| crystal | space group | case | theory | work function [eV] |
|---|---|---|---|---|
| AlRuP | Pnma | (100) surface | ML-r²SCAN | 4.6 |